Estimates for ideal, clean interfaces

According to estimated r2SCAN+rVV10, Pm-3n W(111) on P63/mmc K3Bi(10-10) (remark: this method failed a lab check: work of separation) has a work of separation of 1.38 J m⁻².

According to estimated r2SCAN+rVV10, P6422 TaSi2(0001) on P6/mmm YSi2(10-10) has a work of separation of 2.6 J m⁻².

According to estimated r2SCAN+rVV10, SiGe (110) deposited on lanthanum oxychloride (001) has a work of separation of 0.24 J m⁻².

At the estimated r2SCAN+rVV10 level, zinc rhodium oxide (110) deposited on lead sulfide (110) shows a work of separation of 2.21 J m⁻².

According to estimated r2SCAN+rVV10, tantalum disilicide (0001) deposited on VTc (111) has a work of separation of 4.83 J m⁻².

According to estimated r2SCAN+rVV10, diyttrium carbide (0001) deposited on sodium fluoride (100) (remark: this method failed a lab check: work of separation) has a work of separation of 0.42 J m⁻².

According to estimated r2SCAN+rVV10, La4Ti3O12 (0001) deposited on cadmium telluride (111)A has a work of separation of 0.43 J m⁻².

According to estimated r2SCAN+rVV10, hafnium diboride (10-11) deposited on manganese arsenide (10-10) has a work of separation of 2.08 J m⁻².

At the estimated r2SCAN+rVV10 level, Im-3m Ir3Ge7(100) on R-3c LaCuO3(01-12) shows a work of separation of 3.05 J m⁻².

At the estimated r2SCAN+rVV10 level, AlInAs2 (112) [zincblende (110)] deposited on barium zirconate (110) shows a work of separation of 1.41 J m⁻².

According to estimated r2SCAN+rVV10, Im-3m V(100) on I4/mcm Hf2Ge(101) has a work of separation of 3.64 J m⁻².

At the estimated r2SCAN+rVV10 level, I4/mmm Pt2Si(100) on Pm-3m YbHg(100) shows a work of separation of 3.36 J m⁻².

According to estimated r2SCAN+rVV10, Pm-3m VIr3(100) on R-3m SrCN2(01-12) (remark: this method failed a lab check: work of separation) has a work of separation of 1.36 J m⁻².

At the estimated r2SCAN+rVV10 level, Pd7Se4 (100) deposited on Ni5Ge3 (110) shows a work of separation of 2.78 J m⁻².

At the estimated r2SCAN+rVV10 level, Zr9S2 (001) deposited on gold(I) bromide (001) (remark: this method failed a lab check: work of separation) shows a work of separation of 3.07 J m⁻².

According to estimated r2SCAN+rVV10, tin (101) deposited on TiRe (100) has a work of separation of 3.97 J m⁻².